LiScZrSe₄ (space group P6̄2m); ML-r²SCAN+rVV10 and r²SCAN; highest polar LO phonon frequency 335 cm-1